Properties predicted by machine learning (not simulated directly).

We ran ML-r2SCAN+rVV10 on bilayer NiS₂ (remark: this method failed a lab check) and found that its separation work is 0.448 J m⁻².
We ran ML-r2SCAN+rVV10 on bilayer SiNbTe4 (remark: this method failed a lab check) and found that its separation work is 0.339 J m⁻².
When bilayer CuFeP2Se6 is calculated with ML-r2SCAN+rVV10 (remark: this method failed a lab check), the separation work is 0.281 J m⁻².
We ran ML-r2SCAN+rVV10 on bilayer Nb2SiSe2 (remark: this method failed a lab check) and found that its separation work is 0.383 J m⁻².
We ran ML-r2SCAN+rVV10 on bilayer Mn₅S₂I₆ (remark: this method failed a lab check) and found that its separation work is 0.240 J m⁻².
When bilayer YTe₃ is calculated with ML-r2SCAN+rVV10 (remark: this method failed a lab check), the separation work is 0.380 J m⁻².
When bilayer MoNCl₃ is calculated with ML-r2SCAN+rVV10 (remark: this method failed a lab check), the separation work is 0.161 J m⁻².
We ran ML-r2SCAN+rVV10 on bilayer SbAsO3 (remark: this method failed a lab check) and found that its separation work is 0.358 J m⁻².
When bilayer CaPSe₃ is calculated with ML-r2SCAN+rVV10 (remark: this method failed a lab check), the separation work is 0.215 J m⁻².
We ran ML-r2SCAN+rVV10 on bilayer GeBi₂S₄ (remark: this method failed a lab check) and found that its separation work is 0.285 J m⁻².
When bilayer NaSnPO₃F(OH) is calculated with ML-r2SCAN+rVV10 (remark: this method failed a lab check), the separation work is 0.565 J m⁻².
We ran ML-r2SCAN+rVV10 on bilayer SiAs₂ (remark: this method failed a lab check) and found that its separation work is 0.291 J m⁻².
When bilayer HfO₂ is calculated with ML-r2SCAN+rVV10 (remark: this method failed a lab check), the separation work is 0.425 J m⁻².
When bilayer ZrTe₃ is calculated with ML-r2SCAN+rVV10 (remark: this method failed a lab check), the separation work is 0.376 J m⁻².
When bilayer Ti₂PSe₂ is calculated with ML-r2SCAN+rVV10 (remark: this method failed a lab check), the separation work is 0.374 J m⁻².
When bilayer Fe₂Se₃ is calculated with ML-r2SCAN+rVV10 (remark: this method failed a lab check), the separation work is 0.361 J m⁻².